Estimated by a model fitted to DFT

[ML-r²SCAN+rVV10] BeO(11−20) covered by Pb(001) (remark: this method failed a lab check: a work of adhesion's change between two substrates): work of separation (WoS) = 0.35 J m⁻²
[ML-r²SCAN+rVV10] cubic LuPd(110) on cubic ZrIr3(111): work of interfacial separation = 3.93 J m⁻²
[ML-r²SCAN+rVV10] fcc Cu(111) on rhombohedral Ni3Se2(11-20): work of interfacial separation = 3.03 J m⁻²
[ML-r²SCAN+rVV10] hexagonal NbSe2(0001) on orthorhombic HfSi(001): work of interfacial separation = 1.28 J m⁻²